Values estimated by a neural network for possibly hypothetical materials (not calculations):

Cu6TaNbS8 [P-4m2] by ML-r²SCANh => static k value 5.86
Al-terminated Ti2AlN(0001)–Fe(110) interface by ML-r²SCAN+rVV10 (remark: this method failed a lab check) => ideal work of separation (W_sep) 3.97 J/m²
a-Si0.7Ba0.3O1.03N0.44/GaN interface by ML-r²SCAN with hybrid band edges (remark: a learned potential made the glass; this method failed a lab check) => CBO (Si0.7Ba0.3O1.03N0.44 relative to GaN) 2.42 eV
ScGa on N-terminated diamond(111) by ML-r2SCAN => interfacial energy per unit area (γ_int) 3.52 J/m²